Crystal & Space group & Method & Refractive index n$_c$ at 589 nm \\
\hline
NiHf2O5 & Cmcm & ML-r2SCAN+U shifted to the HSE06 gap & 1.99 \\